Task: estimate the ML-r2SCAN result for Pd2Ga on GaSb(110).
Answer: interface energy 0.55 J/m²

Task: estimate the ML-r²SCAN+rVV10 result for AlY3O2F6 (space group P-1, triclinic) (remark: without LO-TO splitting).
Answer: top optical phonon 665 cm⁻¹

Task: estimate the ML-r2SCAN result for La2NiP (space group Cmcm).
Answer: estimated band gap 0.00 eV

Task: estimate the ML-r2SCAN result for GeSi15 (space group P-1, triclinic).
Answer: mean electron mass 0.33 electron masses

Task: estimate the ML-r²SCAN+rVV10 with HSE06 band edges result for monolayer GaSe on AuIn2(111) (remark: this method failed a lab check).
Answer: electron barrier 0.77 eV

Task: estimate the ML-r2SCAN result for Al3ZnSc6 (space group P21/m, monoclinic).
Answer: shear modulus 43.3 GPa

Task: estimate the ML-r²SCAN with HSE06 band edges result for a film of Dy on 6H-SiC (0001) (remark: this method failed a lab check; 4f levels left out).
Answer: electron barrier 0.93 eV

Task: estimate the ML-LDA result for a (111)-oriented surface of AgCa2Sr (space group Cmcm, orthorhombic).
Answer: surface energy 0.55 J/m²

Q: What does ML-r²SCAN+rVV10 give for MgRb6Br8 (space group Fm-3m, cubic)?
A: The energy of formation is -1.92 eV per atom.

Q: What does ML-r2SCAN give for the ZrO2/AuOs interface (remark: a learned potential made the glass)?
A: The unrelaxed work of separation is 0.65 J/m².

Task: estimate the ML-r2SCAN result for Au3PdLa2 (space group Imm2, orthorhombic).
Answer: shear modulus 16.3 GPa

Q: What does ML-r2SCAN give for europium molybdate (space group P-4, tetragonal)?
A: The electronic permittivity is 4.39.

Q: What does ML-r²SCAN+rVV10 with HSE06 band edges give for the ZrSe3 monolayer/Zn (0001) interface (remark: this method failed a lab check)?
A: The electron barrier is 0.40 eV.

Q: What does ML-r²SCAN, quasi-harmonic to first order give for CoNiMgGa2 (space group Pmma)?
A: The mean linear thermal expansion at 300 K by r2SCAN is 13.7 10⁻⁶/K.

Q: What does ML-HSE06 give for NiMn4Ba8C2O21 (space group Pmn21, orthorhombic)?
A: The estimated band gap is 2.39 eV.

Q: What does ML-r2SCAN give for a dilute Si solute in Mn (space group Fm-3m)?
A: The heat of solution from its element is -0.78 eV.

Q: What does ML-r2SCAN give for Na2Cu2SiPd3O8 (space group P21, monoclinic)?
A: The hole mass is 4.5 m_e.

Task: estimate the ML model of a learned potential result for amorphous Si54Ta30Al16 oxide.
Answer: density 3.70 g/cm³

Q: What does an ML model of a dielectric-dependent hybrid + spin-orbit coupling give for the interface of NaTaxSb1−xO3 (x = 0.25) with BaTiO3, strained to YInO3 (001) (remark: this method failed a lab check)?
A: The hole barrier from the first layer into the second is -0.79 eV.

Task: estimate the ML-r2SCAN result for ThOsSi3 (space group I4mm).
Answer: estimated band gap 0.00 eV

Q: What does ML-r²SCAN+U give for CuLi3F6 (space group Ia-3, cubic)?
A: The mean electron mass is 15.8 electron masses.

Q: What does ML-r2SCAN give for Er2NiS (space group Cmcm)?
A: The plasma frequency is 3.38 eV.

Q: What does ML-r²SCAN+rVV10 give for Ba2CaS3 (space group P-3m1)?
A: The shear modulus is 29.7 GPa.

Q: What does ML-r2SCAN give for Yb(CH3ON)2(HCO2)3 (space group C2, monoclinic)?
A: The bulk modulus is 38.9 GPa.